1. Mn₃PON₃ in No. 160: ML-r2SCAN E_form -0.8 eV per atom
2. LaTmSc₂O₆ (110) surface in No. 26, from the bulk band edges: ML-r2SCAN (remark: 4f levels left out) valence band maximum below the vacuum level 5.6 eV
3. interface of mercury sulfide with In₀.₃₁₂₅Al₀.₆₂₅Ga₀.₀₆₂₅As, strained to Hg₀.₃₁₂₅Mg₀.₆₈₇₅S (001): ML-HSE06 + SOC (remark: this method failed a lab check) band offset VBM(HgS) − VBM(In₀.₃₁₂₅Al₀.₆₂₅Ga₀.₀₆₂₅As) -0.3 eV
4. HgMnCl4 in R-3m: ML-r2SCAN+U+rVV10 mh* 3.0 m_e
5. CuZn₄Al in No. 69: ML-r2SCAN E_form 0.0 eV per atom
6. SrSbAs in No. 160: ML-r2SCAN+D4 bulk modulus K 40 GPa
7. ordered Mg₁.₇₅Cd₀.₂₅BiTe in No. 38: ML-r2SCAN estimated Eg 0.0 eV
8. zinc fluoride (100) (rutile type)/iridium (111) interface: ML-r2SCAN+rVV10 (remark: this method failed a lab check) separation work 0.7 J/m^2
9. mercuric iodide (001) [P4₂/nmc] with an AlGaN₂ (010) [Pmc2₁] [wurtzite (10-10)] overlayer: ML-r2SCAN+rVV10 with HSE06 band edges band offset VBM(AlGaN₂) − VBM(HgI₂) -0.2 eV
10. SrNiCu2Ga in Imm2: ML-r2SCAN plasma frequency 5.0 eV
11. Ba₂Ag₄₈PbS₂₆ in No. 2: ML-HSE06 estimated Eg 1.3 eV
12. PdSnS₃ in No. 55: ML-r2SCAN+rVV10 static dielectric constant 10
13. ScFeAs₂ in No. 129: ML-r2SCAN plasma frequency 3.9 eV
14. CuPd(110) on BN(110) (zinc blende structure): ML-r2SCAN+rVV10 with HSE06 band edges electron injection barrier 3.0 eV
15. BaMg3In9Sn2 in P1: ML-PBEsol + SOC bulk resistivity at room temperature 44 micro-ohm cm
16. a-La–Si–Zr–In–O (10.9 at.% La, 9.1 at.% Si, 8.4 at.% Zr, 8 at.% In and 63.5 at.% O): ML-r2SCAN+rVV10 (remark: a learned potential made the glass) E_form -3.2 eV per atom
17. a-GeSbS (atomic ratio Ge:Sb:S = 53:23:24): ML-r2SCAN+rVV10 (remark: a learned potential made the glass) E_form 0.0 eV per atom
18. Cu3InTiS4 in P21/m: ML-r2SCANh high-frequency dielectric constant 7.0
19. palladium disulfide monolayer on a nickel (100) electrode: ML-r2SCAN+rVV10 energy per unit area to separate the interface into unrelaxed slabs 2.7 J/m^2
20. Ta4Co8Ga3Al in P4/mmm, (111) surface: ML-r2SCAN r²SCAN adsorption energy of CO -2.4 eV
21. interface of strontium titanate with strontium stannate, strained to BaTiO₃ (001): an ML model of a dielectric-dependent hybrid + SOC (remark: this method failed a lab check) band offset VBM(SrTiO₃) − VBM(SrSnO₃) 1.0 eV
22. NiHg₂S in No. 160: ML-r2SCAN modulus of rigidity 9 GPa
23. interface of PbZrₓTi₁₋ₓO₃ (x = 0.75) with lead metastannate, strained to KTaO₃ (001): an ML model of a dielectric-dependent hybrid + SOC (remark: this method failed a lab check) band offset VBM(PbZr₀.₇₅Ti₀.₂₅O₃) − VBM(PbSnO₃) 0.5 eV
24. ordered Mg₀.₅Hg₀.₅Te (112̄0) surface in No. 160, from the bulk band edges: ML-r2SCAN valence band maximum below the vacuum level 5.4 eV